Surrogate-model predictions

| Crystal | Functional | Remark | Result |
|---|---|---|---|
| FeB-type ZrGe(110)/tetragonal Pt3Ge(112) | ML-estimated r²SCAN+rVV10 | - | work of separation per unit area 3.8 J/m² |
| BeAl2O4(101) (olivine structure)–Li(110) interface | ML-estimated r²SCAN+rVV10 | this method failed a lab check: a work of adhesion's change between two substrates | interface separation energy 1.7 J/m² |
| cubic LaRh2(100)/rhombohedral Zr3O(10-11) | ML-estimated r²SCAN+rVV10 | - | work of separation per unit area 4 J/m² |
| Pca21 HfO2(100) on Pna21 CdP2(010) | ML-estimated r²SCAN+rVV10 | - | work of separation per unit area 0.7 J/m² |
| grossite CaAl4O7(110)/orthorhombic InVO4(011) | ML-estimated r²SCAN+rVV10 | - | work of separation per unit area 1.5 J/m² |
| P63/mmc Nb2AlC(0001) on Fm-3m KCl(100) | ML-estimated r²SCAN+rVV10 | this method failed a lab check: work of separation | work of separation per unit area 0.5 J/m² |
| I4/mcm Ta5Ge3(110) on Pnma Co2Si(001) | ML-estimated r²SCAN+rVV10 | - | work of separation per unit area 4.5 J/m² |
| tetragonal Nb5Ge3(101)/tetragonal Ti3Ge(101) | ML-estimated r²SCAN+rVV10 | - | work of separation per unit area 4.2 J/m² |